Estimates for ideal, clean interfaces

ML-predicted r2SCAN+rVV10 predicts that Y(0001) on TiC(001) (rock salt structure) (remark: this method has passed no lab check, and failed one on pairs that react) has a reversible work per unit area to separate the interface into two free surfaces of 2.75 J m-2. ML-predicted r2SCAN+rVV10 gives rhombohedral HgIn(11-20) on hexagonal Cr2AlC(10-10) a work per unit area to separate the interface into two free surfaces of 1.49 J m-2. ML-predicted r2SCAN+rVV10 gives cubic TlBr(110) on rhombohedral KErTe2(10-14) a work per unit area to separate the interface into two free surfaces of 0.41 J m-2. ML-predicted r2SCAN+rVV10 predicts that cubic FeNi3(100) on tetragonal Nb3Si(100) has a work per unit area to separate the interface into two free surfaces of 4.53 J m-2. ML-predicted r2SCAN+rVV10 predicts that cubic MgTe2(110) on cubic SrZrO3(110) has a work per unit area to separate the interface into two free surfaces of 0.94 J m-2. ML-predicted r2SCAN+rVV10 predicts that Fm-3m TbAs(100) on Ibam SiSe2(110) (remark: this method failed a lab check: work of separation) has a work per unit area to separate the interface into two free surfaces of 0.31 J m-2. ML-predicted r2SCAN+rVV10 predicts that hexagonal La(0001) on hexagonal LaCu2(10-10) has a work per unit area to separate the interface into two free surfaces of 2.86 J m-2. ML-predicted r2SCAN+rVV10 gives cubic TiTc(100) on cubic CoSi2(110) a work per unit area to separate the interface into two free surfaces of 4.67 J m-2.